Estimates, from a fitted model

# ML-estimated band-gap energy [eV]; ML-estimated hardness [GPa]; ML-estimated Debye temperature [kelvin]; ML-estimated total thermal conductivity [W/(m K)]
Nd3AlCuTe7 is 1.10 2.99 200 0.76
La2C2O7 is 6.31 4.16 400 2.15
cubic Y0.94Sc0.06N (Fm-3m, No. 225) is 1.70 15.5 600 8.5
Al2.1Ga0.9Si0.0003N3 is 5.01 16.9 810 29.6
P63mc CaOSeZn is 3.46 3.15 320 2.98
SrLuCuO3 is 3.47 5.9 320 2.82
SnHgGeSe4 is 1.46 1.55 170 0.55
Bi2Se2.78Te0.22 is 0.37 1.17 180 0.87
Ba2CoNa2(SeO)2 is 1.77 2.82 220 1.33
C2S2SeO2 is 3.06 1.56 180 2.24
Pt0.8245Se0.1455S2 is 1.01 3.27 260 15.5
hexagonal Ba8SiS6 (P63cm, No. 185) is 1.30 2.06 210 0.88
K2YbCd2Br9 is 3.18 0.69 130 0.60
Ca3Bi(VS4)3 is 1.41 2.21 260 0.98
orthorhombic Rb2Nb0.5Ta0.5NaTe4 (Fddd, No. 70) is 1.48 0.95 110 0.56
Ga0.99Cu1.01Se2.2 is 1.63 3.31 260 5.4
BaAl2Cd2Se6 is 2.75 2.42 200 0.59
Ga2PN3 is 3.41 15.8 570 15.5
Co3B0.6Ga0.4PO7 is 3.57 7.1 480 2.37
orthorhombic La0.96Fe0.4Nb0.6O3 (Pnma, No. 62) is 0.46 8.0 410 1.95
AsRbS2 is 2.41 0.53 160 1.19
RbScSe2 is 2.40 1.88 250 1.99
AgGa0.8In0.2Te2 is 1.22 1.69 180 1.10
Cd0.27Hg0.73Te is 0.15 0.421 140 1.05